Estimates from a network trained on simulations for real and hypothetical materials (not first-principles results).

ML-DFT-r2SCAN run on YMg5Ni2 (Immm), (001) surface finished: WF = 3.2 eV
ML-DFT-r2SCAN run on Sr3CaZr4Cu4Ge8(113) surface (Pmma, no. 51) finished: WF = 3.7 eV